Machine-learning estimates, not calculations

With ML-estimated HSE06, we obtain for substitutional Re on the Ga sublattice next to substitutional Sn on the Ga sublattice in zinc-blende GaSb a binding energy (positive if they attract) (Re_Ga(-1) + Sn_Ga(+1) → Re_Ga–Sn_Ga(0)) of 0.25 eV. Calculations on As substituting for Ga as a nearest neighbour of Ta occupying one Ga site in zinc-blende GaAs in F-43m with estimated HSE06 yield a binding energy for As_Ga(+1) + Ta_Ga(+1) → As_Ga–Ta_Ga(+2) of 0.12 eV. With ML-HSE06, we obtain for a complex of S on the N site and Ti at a Si site in β-Si3N4 a defect-pair binding energy for S_N(0) + Ti_Si(-1) → S_N–Ti_Si(-1) of 1.48 eV. Calculations on Hf in interstitial configuration carrying total charge +1 in zinc-blende ZnSe with ML-HSE06 yield a rate-limiting migration barrier of 1.53 eV. With surrogate HSE06, we obtain for a nearest-neighbor pair of tantalum at an aluminum site and beryllium substituting for aluminum in α-Al2O3 (remark: shallow levels aren't counted) a location of ε(-1/-2) above the valence band edge of 7.72 eV. With surrogate HSE06, we obtain for a complex of As substituting for Zn and substitutional C on the O sublattice in wurtzite ZnO a binding energy at E_F = the valence band's top of -1.27 eV. Calculations on Ni on the Ga site paired with a Ga vacancy in charge state -4 in β-Ga2O3 with estimated HSE06 yield a kinetic barrier to long-range diffusion of 2.13 eV. Calculations on one N atom in an interstitial position as a nearest neighbour of one Fe atom in place of a host Hf atom in monoclinic HfO2 with ML-HSE06 yield a complex binding energy, Fe_Hf(-2) + N_i(-1) → Fe_Hf–N_i(-3) of -0.06 eV. Calculations on Ga in interstitial configuration in the +3 charge state in LiTaO3 in R3c (rhombohedral) with ML-predicted HSE06 yield a migration enthalpy of 1.95 eV. With ML-predicted HSE06, we obtain for a nearest-neighbor pair of interstitial Co and a K_Al substitution in wurtzite AlN in P63mc (remark: shallow levels aren't counted) a transition level for +1/0 relative to the VBM of 1.47 eV. Calculations on B on N's site next to Ge on B's site in bulk hexagonal BN with estimated HSE06 yield a binding energy (positive if they attract) (B_N(-2) + Ge_B(-1) → B_N–Ge_B(-3)) of 0.36 eV. Calculations on a substitutional fluorine impurity at the oxygen site neighboring an interstitial vanadium atom in C-type scandium oxide with ML-hybrid DFT (HSE06) (remark: shallow levels aren't counted) yield a (3+/2+) triple donor level above the valence band of 3.19 eV. Calculations on C replacing a N atom next to an extra, interstitial Cu atom in wurtzite GaN with surrogate HSE06 yield a binding energy associated with C_N(0) + Cu_i(+2) → C_N–Cu_i(+2) of 0.81 eV. With surrogate r2SCAN, we obtain for interstitially diffusing Fe in charge state +3 in SiGe in F-43m (ordered zinc-blende) a migration barrier of 0.89 eV. With estimated HSE06, we obtain for Ge on Hf's site next to Ti on Hf's site in HfZrO4 in Pc (an ordered alloy) a binding energy with pair and constituents neutral of 0.23 eV. Calculations on the Ga_La-Sr_La pair in hexagonal La2O3 with ML-estimated HSE06 yield a reaction energy gain for Ga_La(-2) + Sr_La(-1) → Ga_La–Sr_La(-3) of -0.08 eV.